Estimated by a model fitted to DFT

We ran ML-HSE06 on Fe substituting for Zn paired with Sr on the Zn site in zinc-blende ZnTe (remark: shallow levels aren't counted) and found that its +1/0 level relative to the VBM is 0.13 eV.
When Sr substituting for Si immediately neighbouring Si at an interstitial site in α-quartz SiO2 (P3221) is calculated with surrogate HSE06, the binding energy (positive if they attract) (between neutral defects) is 7.95 eV.
We ran surrogate HSE06 on N replacing a Se atom next to Si at a Zn site in zinc-blende ZnSe (F-43m) and found that its energy gain upon N_Se(-1) + Si_Zn(0) → N_Se–Si_Zn(-1) is 0.68 eV.
When substitutional niobium on the gallium sublattice next to a V_O vacancy in beta-Ga2O3 (C2/m) is calculated with ML-estimated HSE06, the neutral binding energy is 0.18 eV.
We ran surrogate HSE06 on S on O's site next to interstitial Cl in Cu2O (Pn-3m) (remark: shallow levels aren't counted) and found that its location of ε(0/-1) above the valence band edge is 1.03 eV.
We ran estimated HSE06 on an empty Ga lattice site paired with a single Ga vacancy at nearest-neighbour distance in wurtzite GaN (P63mc) and found that its binding energy for all-neutral constituents is 1.22 eV.
When a single Ca atom replacing In as a nearest neighbour of Be on the In sublattice in bixbyite In2O3 is calculated with estimated HSE06, the neutral complex dissociation energy is 1.34 eV.
We ran ML-estimated HSE06 on Al on B's site next to Cd on B's site in cubic BAs (F-43m) and found that its binding energy evaluated at mid-gap is -0.09 eV.
We ran ML-HSE06 on the Fe_Ti-N_i pair in anatase TiO2 and found that its E_B (neutral) is 1.3 eV.
We ran estimated HSE06 on tin substituting for calcium paired with interstitial nitrogen in fluorite CaF2 and found that its binding energy (attraction positive) for Sn_Ca(-2) + N_i(-1) → Sn_Ca–N_i(-3) is -0.18 eV.
We ran ML-estimated HSE06 on As on In's site next to Si on Ga's site in crystalline InGaZnO4, with Ga and Zn ordered in rows and found that its complex binding energy with E_F at the conduction band's bottom is 0.1 eV.
When the V_Hf-Cr_i complex in monoclinic HfO2 is calculated with estimated HSE06 (remark: shallow levels aren't counted), the transition level above valence band (+3/+2) is 0.41 eV.